Surrogate-model predictions

crystal & space group & system & theory & remark & ε(4-/3-) − Ev [eV] \\
\hline
ordered Hf₀.₅Zr₀.₅O₂ & No. 7 & vacancy–Fe defect pair (V_O–Fe_Hf), an ordered alloy & ML-estimated DFT-HSE06 & shallow levels aren't counted & 5.36 \\